Approximate values from a learned model (not calculations):

Calculations on PbSn2Zn4In8Se20 in P1 with ML-r2SCAN+rVV10 yield a modulus of elasticity in shear of 13.8 GPa.